Surrogate-model predictions

surrogate r2SCAN+rVV10 run on film of B2 TiTc(100) on face-centered cubic Ag(110) finished: W_sep = 2.9 J/m2
surrogate r2SCAN+rVV10 run on film of cubic Co2MnGa(110) on orthorhombic Pd3S(110) finished: W_sep = 3.1 J/m2
surrogate r2SCAN+rVV10 run on film of orthorhombic Pd7Se4(100) on monoclinic HfZrO4(001) [ferroelectric hafnia (100)] (remark: this method failed a lab check: work of separation) finished: W_sep = 1 J/m2
surrogate r2SCAN+rVV10 run on film of cubic ZnSe(110) on antifluorite Li2O(111) finished: W_sep = 0.3 J/m2
surrogate r2SCAN+rVV10 run on film of orthorhombic Ta5B6(010) on rhombohedral BaTiF6(10-10) (remark: this method failed a lab check: work of separation) finished: W_sep = 0.6 J/m2
surrogate r2SCAN+rVV10 run on film of hexagonal GaN(10-10) on InSe(0001) (P63/mmc) finished: W_sep = 0.4 J/m2
surrogate r2SCAN+rVV10 run on film of rhombohedral Ni3S2(10-11) on L12 CuAu3(111) finished: W_sep = 1.4 J/m2
surrogate r2SCAN+rVV10 run on Fm-3m YSe(100) on Fm-3m ThSe(100) finished: W_sep = 1.2 J/m2